Estimates from a network trained on simulations for real and hypothetical materials (not first-principles results)

We ran ML-r2SCAN on hexagonal Al3In2Rh (P6_3/mmc) and found that its elastic constant (C13) is 64 GPa. When tetragonal B4Ca2Co2Pt3 (I-4m2) is calculated with ML-r2SCAN, the elastic constant (C11) is 281 GPa.